At the ML-r2SCAN+rVV10 level, NaLaS₂ (sodium lanthanum sulfide) (space group P4₁2₁2) shows a cohesive energy (E_coh) of 5.0 eV per atom. At the ML-r2SCAN+rVV10 level, Ga₂Ca₃O₆ (space group R3̄) shows a cohesive energy (E_coh) of 5.5 eV per atom. According to ML-r2SCAN+rVV10, Co₃Gd₂C₄ (space group P3m1) has a cohesive energy (E_coh) of 6.3 eV per atom. According to ML-r²SCAN, VPdC (space group P21/m) has a cohesive energy (E_coh) of 5.8 eV per atom. At the ML-r²SCAN level, IrAu₂O₃ (space group C2/m) shows a cohesive energy (E_coh) of 4.1 eV per atom. At the ML-r2SCAN+rVV10 level, SnAg₄Ba₂Sb₃ (space group P4̄m2) shows a cohesive energy (E_coh) of 3.5 eV per atom. According to ML-r2SCAN+rVV10, NaRbCs₂Cl₄ (space group R3̄m) has a cohesive energy (E_coh) of 3.3 eV per atom. According to ML-r²SCAN, ZnBeS₂ (space group P4̄m2) has a cohesive energy (E_coh) of 3.9 eV per atom. According to ML-r2SCAN+rVV10, Sc5Cu4Ag (space group P4/mmm) has a cohesive energy (E_coh) of 4.3 eV per atom. At the ML-r²SCAN level, NbSn₈Co₇F₄₀ (space group P1̄) shows a cohesive energy (E_coh) of 4.3 eV per atom. At the ML-r²SCAN level, MnCoK₂H₆ (space group P3̄m1) shows a cohesive energy (E_coh) of 2.6 eV per atom. At the ML-r²SCAN level, TaKO₂F (space group P4₂/mmc) shows a cohesive energy (E_coh) of 6.0 eV per atom. According to ML-r²SCAN, SbP₈S₄ (space group Cmcm) has a cohesive energy (E_coh) of 3.3 eV per atom. According to ML-r2SCAN+rVV10, Li₂La₂Zn₄Sb₄IrO₄ (space group P4/nmm) has a cohesive energy (E_coh) of 4.3 eV per atom. At the ML-r²SCAN level, V₂LiAs₂S₂ (space group P1̄) shows a cohesive energy (E_coh) of 4.1 eV per atom. At the ML-r2SCAN+rVV10 level, Hg₇Cu₈MgO₂₀ (space group P2/m) shows a cohesive energy (E_coh) of 3.3 eV per atom. According to ML-r2SCAN+rVV10, BiLa₂Cs₃Te₆ (space group C2/m) has a cohesive energy (E_coh) of 3.8 eV per atom. At the ML-r2SCAN+rVV10 level, BiIn2Se4I (space group Pnma) shows a cohesive energy (E_coh) of 3.1 eV per atom. At the ML-r2SCAN+rVV10 level, Sn₂SrTe₄ (space group Pnma) shows a cohesive energy (E_coh) of 3.4 eV per atom. According to ML-r²SCAN, Al₅Zn₇ (space group C2/m) has a cohesive energy (E_coh) of 2.3 eV per atom. At the ML-r²SCAN level, AgAu9Si2 (space group P4/mmm) shows a cohesive energy (E_coh) of 3.5 eV per atom. At the ML-r²SCAN level, Au₂Fe₃Ti₃Sc₃ (space group P1) shows a cohesive energy (E_coh) of 4.6 eV per atom. According to ML-r²SCAN, LaIr6Sn4 (space group P-6m2) has a cohesive energy (E_coh) of 5.7 eV per atom. At the ML-r2SCAN+rVV10 level, C₁₇H₁₁ClO₂ (space group P2₁) shows a cohesive energy (E_coh) of 5.4 eV per atom. At the ML-r²SCAN level, CoFe4Mg3 (space group P4/mmm) shows a cohesive energy (E_coh) of 3.5 eV per atom. At the ML-r²SCAN level, MoTi₂Se₄ (space group P2₁/m) shows a cohesive energy (E_coh) of 4.7 eV per atom. At the ML-r2SCAN+rVV10 level, BiIn₅Se (space group P3̄m1) shows a cohesive energy (E_coh) of 2.7 eV per atom. At the ML-r2SCAN+rVV10 level, Rh₃Zn₉Sc₄Y₁₂C₃₂ (space group I4̄2m) shows a cohesive energy (E_coh) of 6.3 eV per atom. According to ML-r²SCAN, Mn₃ScSi (space group Fm3̄m) has a cohesive energy (E_coh) of 3.9 eV per atom. At the ML-r2SCAN+rVV10 level, CH₅FO₄PLa (space group P2₁2₁2₁) shows a cohesive energy (E_coh) of 4.9 eV per atom. At the ML-r²SCAN level, Ti₅Mn₂Sc (space group I4/mmm) shows a cohesive energy (E_coh) of 4.3 eV per atom. At the ML-r2SCAN+rVV10 level, GaS₂ (space group P1̄) shows a cohesive energy (E_coh) of 3.6 eV per atom.